Output of a DFT surrogate

Task: estimate the ML-r²SCAN, from the Fermi surface result for Li3SiNi3B in P42/mcm.
Answer: directionally averaged Drude plasma energy 4.29 eV

Task: estimate the ML-r²SCAN result for Ga5 Sn4 in I4/mmm, #139.
Answer: ω$_{p}$ 9.27 eV

Task: estimate the ML-r²SCAN result for Fe1 Pt4 Te1 in P$\bar{1}$, #2.
Answer: ω$_{p}$ 3.16 eV

Q: What does ML-r²SCAN give for CaLaRh5Bi2 in P4/mmm?
A: The ω$_{p}$ is 3.26 eV.